Estimated by a model fitted to DFT

compound	method	remark	result
cubic MgPd(110) on tetragonal NbIr(101)	ML-predicted r²SCAN+rVV10	-	interface separation energy 3 J m⁻²
orthorhombic BaI₂(001) on trigonal SrGeTeO₆(112̄0)	ML-predicted r²SCAN+rVV10	-	interface separation energy 0.7 J m⁻²
rhombohedral Cs₂O(0001) on rhombohedral MgB₉N(0001)	ML-predicted r²SCAN+rVV10	-	interface separation energy 0.4 J m⁻²
BaO-ended BaSnO₃(001) (cubic perovskite type)–V(110) interface	ML-predicted r²SCAN+rVV10	this method failed a lab check: a work of adhesion's change between two substrates	work of interfacial separation per unit area 1.5 J m⁻²
cubic Bi₂Ru₂O₇(111) on trigonal SiTe₂(0001)	ML-predicted r²SCAN+rVV10	-	interface separation energy 0.9 J m⁻²
cubic V₃Sn(100) on hexagonal Ti₂AlC(0001)	ML-predicted r²SCAN+rVV10	-	interface separation energy 3.9 J m⁻²
hexagonal Yb₃Si₅(101̄1) on hexagonal CdBr₂(0001)	ML-predicted r²SCAN+rVV10	this method failed a lab check: work of separation	interface separation energy 0.5 J m⁻²
tetragonal WB(001) on cubic Lu₂Ti₂O₇(100)	ML-predicted r²SCAN+rVV10	this method failed a lab check: work of separation	interface separation energy 1.2 J m⁻²
cubic NiAl(111) on rhombohedral PtTe(0001)	ML-predicted r²SCAN+rVV10	-	interface separation energy 1.9 J m⁻²
cubic VTc(110) on tetragonal Ba₂OTe(001)	ML-predicted r²SCAN+rVV10	this method failed a lab check: work of separation	interface separation energy 1.1 J m⁻²
P4/mmm BaNb4O6(100) on Cmc21 Ag5SbS4(010)	ML-predicted r²SCAN+rVV10	this method failed a lab check: work of separation	interface separation energy 1.7 J m⁻²
rhombohedral Ba₂BiSbO₆(101̄4) on cubic ZnTe(110)	ML-predicted r²SCAN+rVV10	-	interface separation energy 0.6 J m⁻²
SrMoO₄(001) (scheelite type)–Y(0001) interface	ML-predicted r²SCAN+rVV10	this method failed a lab check: a work of adhesion's change between two substrates	work of interfacial separation per unit area 2.1 J m⁻²
hexagonal WC(101̄0) on monoclinic TiO(201̄)	ML-predicted r²SCAN+rVV10	-	interface separation energy 4.9 J m⁻²
Pm-3m RuAl(111) on P6/mmm LaZn5(0001)	ML-predicted r²SCAN+rVV10	-	interface separation energy 4.2 J m⁻²
orthorhombic PtSi(100) on orthorhombic GeS(100)	ML-predicted r²SCAN+rVV10	this method failed a lab check: work of separation	interface separation energy 1.1 J m⁻²